# Neural-network predictions for real and hypothetical materials (not calculations)

Zn2BH11C9O9 (P-1) was studied in ML-HSE, where its predicted E$_{g}$ equals 5.71 eV. The neutral C vacancy (VC) in AgLi$_{3}$C (Pm$\bar{3}$m, No. 221) (C-rich) was studied in ML-r²SCAN, where its formation enthalpy equals 0.83 eV. Within ML-r2SCAN+rVV10, Pmc2$_{1}$ ScAlN$_{2}$(100) [wurtzite (11-20)] covered by Fm$\bar{3}$m strontium sulfide (100) (remark: this method failed a lab check) is found to have an interfacial work of separation of 0.88 J/m². Within ML-HSE, the (121) surface plane of VScMgS$_{4}$ (Imma, No. 74) (from the bulk band edges) is found to have an ionisation energy of 6.34 eV. Within ML-r2SCAN+rVV10, a-Si$_{0.72}$Hf$_{0.28}$O$_{0.687}$N$_{0.875}$ (remark: a learned potential made the glass) is found to have a tensile modulus of 158 GPa. Within ML-r²SCAN, Mg3Sc2Zn3As6 (R-3) is found to have an effective mass (holes) of 0.34 m_0. Within ML-r2SCAN+U, Ru$_{3}$Ti$_{5}$Sr$_{6}$Eu$_{2}$O$_{24}$ (R$\bar{3}$, No. 148) is found to have a predicted E$_{g}$ of 0.00 eV. Within ML-r2SCAN+rVV10, MgWO4 (C2/c) is found to have a m$_{e}$* of 2.67 m_0. α-In$_{2}$Se$_{3}$ monolayer (octahedral indium down)/palladium(100) was studied in ML-r2SCAN+rVV10, where its unrelaxed work of separation W$_{sep}$ equals 2.12 J/m². PtAl2 on H-terminated diamond(111) was studied in ML-r2SCAN with HSE06 band edges (remark: this method failed a lab check), where its barrier height Φ$_{Bn}$ equals 4.73 eV. Within ML-HSE, Ge$_{3}$S$_{2}$Cl$_{2}$ (C2/m, No. 12) is found to have a predicted E$_{g}$ of 1.64 eV. Within ML-r2SCAN with HSE06 band edges, N replacing O (NO) in YNa$_{2}$KSi$_{6}$O$_{15}$ (Imma, No. 74) (in the growth that favours it most) (remark: further charges may be stable) is found to have a defect formation energy with E$_{F}$ halfway between the VBM and CBM of 1.80 eV.